Estimates from a network trained on simulations for known or invented materials (not calculations).

Formula	Symmetry	System	Theory	Remark	Result
largely disordered AlCa/a-HfO₂ interface	-	-	ML-r²SCAN	a learned potential made the glass	unrelaxed work of separation 2.8 J/m²
Bi (011̄2) [R3̄m]/Ag₂O (100) [Pn3̄m] stack	-	-	ML-r2SCAN+rVV10	this method failed a lab check	work of separation 1.3 J/m²
As1 C1 Hf1 V1	No. 186	-	ML-r²SCAN	-	bulk modulus 189 GPa
Ce1 Li1 S3 Sr1	No. 62	-	ML-r2SCAN+rVV10	-	hole mass 34 m_e
Al1 H1 O2 (101̄0) surface	No. 194	from the bulk band edges	ML-HSE06	-	ionization energy 7.8 eV
Au2 Ba1 Zn4	No. 71	-	ML-r²SCAN	-	shear modulus 17 GPa
Cd4 P3 Rb1	No. 52	-	ML-r²SCAN	without LO-TO splitting	highest zone-center phonon 297 cm⁻¹
SrSb4O11	P6322	-	ML-r2SCAN+D4	without LO-TO splitting	highest zone-center phonon 814 cm⁻¹
PdSn₃/Si (001) contact, with Al segregated at the interface	-	-	ML-r2SCAN with HSE06 band edges	this method failed a lab check	electron barrier 0.6 eV
V-doped Ti at 400 K	-	-	ML-r²SCAN	-	free energy of segregation to grain boundaries -0.2 eV
Al4 Mo3 Ti9	No. 123	-	ML-r2SCAN, quasi-harmonic to first order	-	mean linear thermal expansion at 300 K by r2SCAN 8 10⁻⁶/K
BaGePdO3	R-3m	-	ML-r²SCAN	without LO-TO splitting	highest zone-center phonon 775 cm⁻¹
Ag9 Cu3 Hf5 O40 V15	No. 15	-	ML-r2SCAN+U	-	bulk modulus 159 GPa
non-crystalline Fe₅₈Ni₂₂Zr₁₃B₇	-	-	ML-r²SCAN	a learned potential made the glass	density 7.6 g/cm³
Ir1 O6 Pt2	No. 10	neutral vacant oxygen site (VO), O-rich limit	ML-r²SCAN	-	formation energy 2.6 eV
Sn1 Ta2 W4 Zn1	No. 141	-	ML-HSE06	-	predicted band gap 0.0 eV
In1 N1 (1 1 0) surface	No. 227	from the bulk band edges	ML-HSE06	-	ionization energy 5.6 eV
Rb2ThW3O12	C2/c	-	ML-r2SCANh	-	electronic permittivity 3.6
F4 K2 Pd1	No. 14	-	ML-r²SCAN	-	static dielectric constant 5.2
Cu2 O7 P1 V1	No. 8	-	ML-HSE06	-	electronic permittivity 3.7
Ra2ZrO4	I4/mmm	(110) surface	ML-r2SCAN+rVV10	-	ionization energy 5.2 eV
Zr₂Rh/ZnTe (001) contact	-	-	ML-r2SCAN with HSE06 band edges	this method failed a lab check	electron barrier 1.1 eV
Cs2 Mo1 O4 (0 0 1) surface	No. 62	from the bulk band edges	ML-HSE06	-	ionization energy 6.9 eV
amorphous Sb73Sr27 oxynitride with 17% N	-	-	ML-r²SCAN	a learned potential made the glass	formation energy -1.8 eV/atom